ML-hybrid DFT (HSE06) gives Sr4SnBiO (Cmcm) an estimated bandgap of 0.00 eV. ML-r²SCAN+rVV10 predicts that Fm-3m CaSe(100) on Ia-3 Y2O3(110) (remark: this method failed a lab check) has a separation work of 0.80 J/m².